ML-r²SCAN+rVV10 with HSE06 band edges gives I4/mcm CuAl2(110) deposited on Im-3 IrSb3(110) (remark: this method failed a lab check) an n-type Schottky barrier height of 0.73 eV. ML-r²SCAN+rVV10 with HSE06 band edges gives Fm-3m Al(110) deposited on P-3m1 Ge2As2Te5(0001) (remark: this method failed a lab check) an n-type Schottky barrier height of -0.01 eV. ML-r²SCAN+rVV10 with HSE06 band edges predicts that I41md NbP(001) deposited on P42/nmc HfO2(100) (remark: this method failed a lab check) has an n-type Schottky barrier height of 1.85 eV. ML-r²SCAN+rVV10 with HSE06 band edges predicts that I4/m Nb5Te4(100) deposited on P63/mmc GaSe(0001) (remark: this method failed a lab check) has an n-type Schottky barrier height of 0.54 eV. ML-r²SCAN+rVV10 with HSE06 band edges gives P63/mmc Er(10-10) deposited on Pmn21 Te2SO7(010), lattice match 2 (remark: this method failed a lab check; 4f levels left out) an n-type Schottky barrier height of 2.09 eV. ML-r²SCAN+rVV10 with HSE06 band edges gives Pm-3m ZrIr3(110) deposited on P-4m2 AlInP2(001) [zincblende (100)] (remark: this method failed a lab check) an n-type Schottky barrier height of 1.06 eV. ML-r²SCAN+rVV10 with HSE06 band edges gives Im-3m Nb(110) on P4/nmm WO3(001) (remark: this method failed a lab check) an n-type Schottky barrier height of -0.98 eV. ML-r²SCAN+rVV10 with HSE06 band edges predicts that I4/mmm Pt2Si(101) deposited on C2/c Ta2O5(110) (remark: this method failed a lab check) has an n-type Schottky barrier height of 2.00 eV. ML-r²SCAN+rVV10 with HSE06 band edges gives P-3m1 Co2AlSi2(0001) deposited on F-43m AlP(110) (remark: this method failed a lab check) an n-type Schottky barrier height of 0.61 eV. ML-r²SCAN+rVV10 with HSE06 band edges gives Fm-3m Ag(111) on I4/m Ga2Te5(100) (remark: this method failed a lab check) an n-type Schottky barrier height of 0.63 eV. ML-r²SCAN+rVV10 with HSE06 band edges gives I4/mmm SrGa4(112) deposited on R-3c Al2O3(0001) (remark: this method failed a lab check) an n-type Schottky barrier height of 3.96 eV. ML-r²SCAN+rVV10 with HSE06 band edges gives Pnma IrGe(001) deposited on R-3c Al2O3(01-12) (remark: this method failed a lab check) an n-type Schottky barrier height of 4.01 eV.